Surrogate-model predictions

According to ML-estimated r²SCAN+rVV10, I4/mmm WSi2(101)/Fm-3m AcH2(111) has a work of separation of 1.8 J/m².

At the ML-estimated r²SCAN+rVV10 level, Pm-3m ScRh3(110)/I4/mmm TiH2(112) shows a work of separation of 3.6 J/m².

According to ML-estimated r²SCAN+rVV10, the Y(0001)–scheelite-structured HfGeO4(112) interface (remark: this method failed a lab check: a work of adhesion's change between two substrates) has a work of separation of 3.3 J/m².

According to ML-estimated r²SCAN+rVV10, P63/mmc Zr(0001)/P-3m1 Ta2C(0001) has a work of separation of 5 J/m².